Estimates for ideal, clean interfaces

According to surrogate r2SCAN+rVV10, Fm-3m Pb(110) on R-3 Mo3Te4(11-20) has a separation work of 1 J/m².

According to surrogate r2SCAN+rVV10, Pnma MoO3(100)/Cmce BaSiN2(010) has a separation work of 1 J/m².

According to surrogate r2SCAN+rVV10, P63/mmc Hf(10-11)/Pm-3m TmTl(100) has a separation work of 2.9 J/m².

At the surrogate r2SCAN+rVV10 level, P213 RuSi(100)/F-43m BAs(110) shows a separation work of 2 J/m².